Predictions of a model fitted to DFT for possibly hypothetical materials.

| Formula | Space group | Functional | Result |
|---|---|---|---|
| Ru$_2$IrNb$_3$Ta$_3$O$_{21}$ | Fmmm | ML-r²SCAN+rVV10 | electronic density of states at the Fermi level N(E$_F$) 0.120 per eV per atom |
| SrMg$_2$S$_3$ (strontium magnesium sulfide) | P-3m1 | ML-r²SCAN shifted to the HSE06 gap | long-wavelength refractive index 2.18 |
| C9H16ICuAsO8 | P-1 | ML-r²SCAN+rVV10 | dE_g/dP -10 meV/GPa |
| TiRu$_7$O$_{16}$ (titanium ruthenium oxide) | Immm | ML-r²SCAN | θ$_D$ (from mean phonon frequency) 754 K |
| Pm-3m PrHg(110)/F-43m GaN(110) junction | - | ML-r²SCAN+rVV10 | interface dipole potential -1.16 eV |
| CaHf4Ir5 | P4/mmm | ML-r²SCAN | avg. Im ε$_{inter}$ for λ from 800 to 2500 nm 35.9 |
| GaNaIBr$_3$ | P1 | ML-r²SCAN+SOC | spin-splitting energy ΔE (CB) 0.9 meV |
| YbNb6Te8 | R-3 | ML-r²SCAN | elastic tensor component C$_{33}$ 156 GPa |